Estimates, from a fitted model

Columns: ML-estimated bandgap [electron volts]; ML-estimated volume per atom [Å³ per atom]; ML-estimated thermal conductivity λ [W/mK]; ML-estimated Debye characteristic temperature [K]
Li0.9Cu1.1ZnSnS4 = 1.78, 20, 2.88, 317
Zn0.48Mg0.52S = 4.25, 21, 6.8, 348
Sn0.03Sr0.97Se = 3.71, 30, 4.76, 258
Co4SiC4 = 0.56, 9.2, 10.1, 589
cubic Cu3NbS3.3Se0.7 (P-43m, #215) = 2.44, 20, 3.01, 285
Pnma EuP5O14 = 4.16, 13.1, 3.46, 414
BaCrO2 = 1.76, 15.8, 2.91, 351
TiGe2O4 = 1.77, 13.7, 2.40, 370
Cu0.418Ag1.672Zn1.06Ge0.95Se4 = 1.53, 24, 0.65, 210
LaTmBi6S12 = 0.97, 25, 0.57, 215
Al2.8125Fe0.1795O4 = 4.90, 9.2, 11.0, 891
Ca0.77Sn0.23S = 2.35, 24, 2.13, 354
Tm0.6Yb0.4I3 = 2.62, 42, 0.70, 114
monoclinic Na3ScI6 (P21/c, #14) = 2.80, 37, 0.63, 138
BaLi4(BO3)2 = 6.37, 10.7, 2.13, 453
CaZnO2 = 4.38, 12.4, 4.69, 488
Cs4PdTeI12 = 1.17, 44, 0.373, 99.2
Ia-3 Ba1.2Cd1.8As2 = 0.57, 28, 1.75, 220
V0.56Ge0.44Se = 0.48, 19.6, 2.22, 260
Cs2TiCl5.4Br0.6 = 2.20, 30, 0.51, 152
Rb2I3Sn2Br3 = 1.73, 40, 0.335, 122
KAl0.2Te1.8O6 = 1.94, 14.3, 2.97, 369
Si2Se = 1.10, 22, 11.6, 315
Cd3AsSe4Cl = 2.20, 26, 0.64, 177
Cs2SnBr1.45Cl4.55 = 4.01, 32, 0.64, 127
Mg2ZrBi4S10 = 1.15, 23, 0.77, 241
Tl3Ag2Bi3Te7 = 0.15, 32, 0.468, 133
HoMg2H7 = 3.29, 9.3, 3.76, 554
CuIn0.36Ga0.64S2 = 1.98, 19.7, 3.34, 315
La1.4Ti0.6O2.28N0.66 = 2.21, 14.2, 2.43, 422
Cs3.94K0.06SnPb3I12 = 1.46, 46, 0.248, 111
Co4Ta2S9 = 0.79, 17.3, 3.09, 290